Please note that all values here are machine-learned estimates of the indicated method's results, not actual calculations or measurements. Some random noise has been added.

In this work, the relaxed work of separation (cost per unit area of detaching the film, with the impurity on the more favourable face) for rock salt-structured TiN(001) coated with Au(001), with S impurities at 1.4e15 cm⁻² at the boundary (remark: not checked against measurements) at the ML-estimated r2SCAN level is 0.12 J m-2.
The interface segregation energy that ML-estimated r2SCAN assigns to the Ge-on-Si substitution at the interface of Y<sub>3</sub>Ge<sub>5</sub> on Si(111) (remark: an idealized interface) is about -0.24 eV.
With exchange and correlation described by ML-estimated r2SCAN, the segregation energy (best interface site versus semiconductor bulk, negative values favour pile-up) for the C-on-Si substitution in the interfacial region of La/SiGe(100) (remark: an idealized interface) is -1.2 eV.
Density functional theory with ML-estimated HSE06 puts the interstitial trapping energy for one Al atom in an interstitial position held at the In4V complex in diamond cubic Si (Fd-3m) (remark: all defects neutral) at 1.4 eV.
The segregation energy per atom (most stable interface position minus a position inside the semiconductor) obtained with ML-estimated r2SCAN for one Zr atom in an interstitial position placed at the La<sub>2</sub>Ni<sub>3</sub>-on-Si(100) interface (remark: an idealized interface) is -2.1 eV.
For reference, the ML-estimated HSE06 binding energy (positive if they attract) (between neutral defects) for Li at an interstitial site complexed with In at a substitutional site in Ge (germanium) is about 1.06 eV.
For In(101) on fluorite-structured NiSi<sub>2</sub>(110) with an amount of C equivalent to 1.00 ML where the two meet (remark: not checked against measurements), we find the ML-estimated r2SCAN relaxed separation work to be 0.77 J m-2.
For reference, the ML-estimated HSE06 interstitial trapping energy for Mo at an interstitial site added to a vacancy whose nearest neighbours include three B in diamond cubic Si (Fd-3m) (remark: all defects neutral) is 3.7 eV.
If you need the segregation energy (energy change on moving the dopant from inside the semiconductor to its most stable interface site) for a single Zn atom replacing Si at the boundary between Si(110) and a film of Ta<sub>3</sub>Au (relaxed from COD 1510309) (remark: an idealized interface), ML-estimated r2SCAN gives -2.6 eV.
With exchange and correlation described by ML-estimated HSE06, the association energy (positive = bound) for neutral defects for Ni on Ge's site next to Re on Ge's site in diamond-cubic Ge (Fd-3m) is 0.6 eV.
